Approximate values from a learned model for possibly hypothetical materials (not simulated directly):

| formula | space group | case | functional | remark | result |
|---|---|---|---|---|---|
| CdSnAsP | I212121 | S on As's site, in the growth that favours it most | ML-r²SCAN+rVV10 with HSE06 band edges | further charges may be stable | defect formation enthalpy with the Fermi energy at midgap 0.47 eV |
| ordered Sc0.25Ga0.75N | #8 | H in an interstitial position | an ML model of the study of a defect (r²SCAN, against HSE06's band edges) | further charges may be stable | defect formation enthalpy at mid-gap EF under the growth conditions most favourable to the defect 0.85 eV |
| Cd3SeS2 | Cc | Se on Cd's site, in the growth that favours it most | ML-r²SCAN with HSE06 band edges | further charges may be stable | defect formation enthalpy with the Fermi energy at midgap 1.78 eV |
| magnesium metastannate | #148 | H-on-O substitution, in the growth environment that most promotes this defect | ML-r²SCAN with HSE06 band edges | further charges may be stable | defect formation enthalpy with the Fermi energy at midgap 0.67 eV |